Estimated by a model fitted to DFT

Task: estimate the estimated HSE06 result for one Ba atom in place of a host Hf atom immediately neighbouring Na on the Hf sublattice in monoclinic HfO2 (remark: shallow levels aren't counted).
Answer: E(-1/-3) − E_VBM 1.89 eV